Compound; Symmetry; Theory; K_0 [GPa]
LaMg2Ti3Ga4Re3; R-3m; ML-r2SCAN; 124
BiScSe3; Pnma; ML-r2SCAN; 33.8
AlSr3Zr2; P4/mmm, No. 123; ML-r2SCAN; 29.5
K2ZnGeTe4; I-42m; ML-r2SCAN+rVV10; 23.0
Ni7FeSb10P6; Pn-3, No. 201; ML-r2SCAN; 112
FeV2C; Amm2, No. 38; ML-r2SCAN; 199
CaIn5Pb2; P4/mmm; ML-r2SCAN; 41.1
Zr2TaC2; F222, No. 22; ML-r2SCAN; 195